Rough figures, taken from calculations and perturbed at random

rhombohedral perovskite lanthanum aluminate, Mg–vacancy complex (Mg_Al–V_La)
functional: approximate HSE06
remark: the host may rearrange around Mg_Al–v_La(0)
ε(0/-3) − Ev: 1.09 eV

hafnium oxide (Pca2_1), Si–Zr complex (Si_Hf–Zr_Hf)
functional: approximate HSE06
pairing energy (positive = bound) for Si_Hf (q = +1) + Zr_Hf (q = 0) ⇌ (Si_Hf–Zr_Hf) (q = +1): 0.16 eV